Output of a DFT surrogate (not first-principles results).

With ML-r2SCAN, we obtain for ZnCuSb [F-43m] (remark: without LO-TO splitting) a highest optical phonon frequency at Γ of 168 cm-1. With ML-r2SCAN+rVV10, we obtain for glassy Y$_2$O$_3$-ZrO$_2$ (47.1 mol% Y$_2$O$_3$, balance ZrO$_2$) (remark: a learned potential made the glass) a formation energy relative to the pure elements of -3.77 eV atom⁻¹. With ML-r2SCAN with HSE06's shift, we obtain for glassy Ta$_2$O$_5$-PbO (49.6 mol% PbO, balance Ta$_2$O$_5$) (remark: a learned potential made the glass; this method failed a lab check) an estimated Tauc gap of 4.20 eV. With ML-r2SCAN, we obtain for the (103) face of FeRh$_3$ intermetallic [Immm, orthorhombic] a work function φ of 4.77 eV.